* YRh3Al2 in Cmmm, no. 65: ML-r²SCAN elastic modulus c11 268 GPa
* hexagonal cesium cadmium bromide, In on the Cd site (InCd): ML-r2SCAN+rVV10 with HSE06 band edges (remark: further charges may be stable) donor level (+/0) below Ec 1.37 eV
* SrYF5 in C2/c, no. 15: ML-GW (G₀W₀@r2SCAN) estimated Eg^dir (with SOC) 9.07 eV
* Ta4NbPb in P21/c, no. 14: ML-r²SCAN spin-orbit-corrected formation energy per atom 0.07 eV atom⁻¹
* fcc Cu(110)/cubic BP(111)B junction: ML-r2SCAN+rVV10 shortest nearest-neighbour distance across the interface 2.09 Å
* NiZnAl in Amm2: ML-r²SCAN ε″ (interband, 5 eV) 9.9
* Ca2Pt6Si3 in P-62m, no. 189: ML-r²SCAN mean sound speed 2.32 km/s
* TlHTiO2 in Pnna, no. 52: ML-r²SCAN specific isochoric heat capacity cv at T = 298 K 0.308 kJ/(kg K)
* Pb3Sn2O8 in P-1, no. 2: ML-r2SCAN+U Debye temperature θD 288 K
* Hf5Ni6Ca in Immm: ML-r²SCAN ε″ (interband, 1.25 eV) 17.8
* Mg3Au4Cd4 in Immm, no. 71: ML-r²SCAN electrical resistivity times electron MFP 13.1 ×10⁻¹⁶ Ω m²
* MgIn2PoTeS2 in C2: ML-r2SCAN+rVV10 and r2SCAN maximum effective transverse piezoelectric stress constant of a clamped thin film 0.278 C/m²
* Y2NiFe2 in C2/m: ML-r²SCAN visible light transmittance of a 10 nm film 24.1 %
* PrNi2SnSb in P4/nmm, no. 129: ML-r²SCAN ε″ (interband, 3 eV) 11.0
* MgPt9Sn2 in P4/mmm, no. 123: ML-r²SCAN spectral reflectance R(λ) at 633 nm 62.8 %
* Rb2Sc2Si3O10 in Fdd2, no. 43: ML-r2SCAN with spin–orbit coupling spin splitting ΔCB 0.0 meV